Surrogate-model predictions

Within ML-r2SCAN+rVV10, CuInSe2(110) covered by Ta3B2(111) (remark: this method failed a lab check: work of separation) is found to have an interfacial work of separation of 2.46 J/m2.

Within ML-r2SCAN+rVV10, Co2FeAl(110) covered by Zr2InN(0001) is found to have an interfacial work of separation of 4.45 J/m2.

Within ML-r2SCAN+rVV10, BiFeO3(11-20) covered by GeSe(001) is found to have an interfacial work of separation of 0.62 J/m2.

Rh2O3(100) covered by TbMg(100) was studied in ML-r2SCAN+rVV10 (remark: this method failed a lab check: work of separation), where its interfacial work of separation equals 5.24 J/m2.

Within ML-r2SCAN+rVV10, the brookite-structured TiO2(001)/Pd(111) interface (remark: this method failed a lab check: a work of adhesion's change between two substrates) is found to have an interfacial work of separation of 1.16 J/m2.

Within ML-r2SCAN+rVV10, Sc2O2S(0001) covered by BAs(111)A is found to have an interfacial work of separation of 1.78 J/m2.

Within ML-r2SCAN+rVV10, YScO3(100) covered by Nb3Sn(100) (remark: this method failed a lab check: work of separation) is found to have an interfacial work of separation of 1.82 J/m2.

cubic GeTe(110) covered by ScNiBi(100) was studied in ML-r2SCAN+rVV10, where its interfacial work of separation equals 1.44 J/m2.